Machine-learning estimates, not calculations

ML-HSE06 gives Ga on N's site next to Mg on B's site in zinc-blende BN a binding energy for all-neutral constituents of 3.02 eV.
ML-estimated HSE06 gives the nearest-neighbour configuration of a single Be atom replacing Hf and the Zr_Hf substitutional defect in monoclinic HfO2 (space group P21/c) a fixed-charge binding energy for Be_Hf(+1) + Zr_Hf(0) → Be_Hf–Zr_Hf(+1) of 0.14 eV.